| formula | space group | theory | hole Fröhlich coupling constant |
|---|---|---|---|
| NaAuF₆ | R3̄, no. 148 | ML-DFT (r2SCAN) | 7.5 |
| Mg₂MoO₄(SeO₃) | P2₁, no. 4 | ML-DFT (r2SCAN) | 7.1 |
| Zn5Te4S | R3m | ML-r2SCAN+rVV10 and r2SCAN | 0.63 |
| Ba4Be2Ga3Au9S15 | P-421c | ML-r2SCAN+rVV10 and r2SCAN | 1.60 |
| Tm₃GaO₆ | Cmc2₁, no. 36 | ML-DFT (r2SCAN) | 4.2 |
| BaTi₄(AsO₄)₆ | R3̄, no. 148 | ML-DFT (r2SCAN) | 12.9 |
| Pb₂(AsO₃)Br | P321, no. 150 | ML-DFT (r2SCAN) | 5.3 |
| PbCuSbO4 | P-1 | ML-DFT (r2SCAN) | 6.0 |
| Au2SnSe3 | Cc | ML-r2SCAN+rVV10 and r2SCAN | 0.47 |
| aluminium titanate | Cmc2₁, no. 36 | ML-DFT (r2SCAN) | 3.9 |
| ordered SrTe₀.₅Se₀.₂₅S₀.₂₅ | P4/m, no. 83 | ML-r2SCAN+rVV10 and r2SCAN | 1.95 |
| K₂Sn(NH₂)₆ | R3̄, no. 148 | ML-DFT (r2SCAN) | 8.0 |
| LaY₃Cr₂O₁₂ | Pmm2, no. 25 | ML-DFT (r2SCAN) | 7.0 |
| Cs3Sb2Cl9 | P-3m1 | ML-r2SCAN+rVV10 and r2SCAN | 5.1 |
| Mg₂GeZrN₄ | Pmn2₁, no. 31 | ML-DFT (r2SCAN) | 1.80 |
| CaAgPO4 | Cmcm | ML-DFT (r2SCAN) | 5.8 |
| Li₆AsSe₅I | Cc, no. 9 | ML-DFT (r2SCAN) | 2.26 |
| VAsO₄ | P2₁/m, no. 11 | ML-DFT (r2SCAN) | 3.4 |
| Zn2Mn2SbP3 | C2 | ML-r2SCAN+rVV10 and r2SCAN | 0.317 |
| Na3NbSe4 | I-43m | ML-r2SCAN+rVV10 and r2SCAN | 2.47 |
| Na₂BeSe₂ | Ibam, no. 72 | ML-DFT (r2SCAN) | 2.87 |
| Fr₂S₂ | Immm, no. 71 | ML-r2SCAN+rVV10 and r2SCAN | 4.6 |
| olivine-type lithium zinc bromide | - | ML-r2SCAN+rVV10 and r2SCAN | 5.0 |
| Cs₂TaVH₈O₁₀ | Cmm2, no. 35 | ML-DFT (r2SCAN) | 14.7 |